{"formula": "P4/mmm MnPt(110) on Fm-3m CaO(100)", "xc": "ML-r²SCAN+rVV10 with HSE06 band edges", "remark": "this method failed a lab check", "φBn [eV]": 2.3}
{"formula": "Zr3TiO8", "sg": "I-42m", "case": "N on O's site, in the growth that favours it most", "xc": "ML-r²SCAN with HSE06 band edges", "remark": "further charges may be stable", "formation energy ΔEf with the Fermi level at the center of the bandgap [eV]": 1.7}
{"formula": "LaPtSn", "sg": "Pnma", "case": "(210) surface", "xc": "ML-r2SCAN meta-GGA", "work function [eV]": 3.3}
{"formula": "LaSr₆N₅", "sg": "P6₃/mcm", "case": "neutral Sr vacancy, under strontium-rich conditions", "xc": "ML-r2SCAN meta-GGA", "E_form [eV]": 3.0}
{"formula": "Cr₂MnO₄", "sg": "I4₁/amd", "xc": "ML-HSE06, on the structure from r²SCAN+U", "optical permittivity ε_opt": 4.4}
{"formula": "Ni(111)/RuB₂(210) (ruthenium diboride structure) stack", "xc": "ML-r²SCAN+rVV10", "remark": "this method failed a lab check", "interface separation energy [J/m2]": 3.9}
{"formula": "V₄Y₄PS₂N₄(211) slab", "sg": "Pnma", "xc": "ML-r2SCAN meta-GGA", "γ_surf [J/m2]": 1.5}
{"formula": "CuAlSn", "sg": "I4/mmm", "case": "Al and Cu on each other's sites, charge: 0", "xc": "ML-r2SCAN meta-GGA", "formation energy of a pair of neighbouring anti-site defects [eV]": 0.8}
{"formula": "Fm-3m Co2FeGa(111) on R-3m GeSb2Te4(0001)", "xc": "ML-r²SCAN+rVV10", "remark": "this method failed a lab check", "work of separation per unit area [J/m2]": 2.2}
{"formula": "amorphous TiO₂–PbO (56 mol% TiO₂, 44 mol% PbO)", "xc": "ML-r²SCAN+rVV10", "remark": "a learned potential made the glass", "formation energy [eV atom⁻¹]": -2.6}
{"formula": "Ag₃NSeO₃", "sg": "R3c", "xc": "ML-r2SCAN meta-GGA", "predicted E_gap [eV]": 0.9}
{"formula": "InGa2N3", "sg": "P63mc", "xc": "ML-r2SCAN meta-GGA", "predicted E_gap [eV]": 0.9}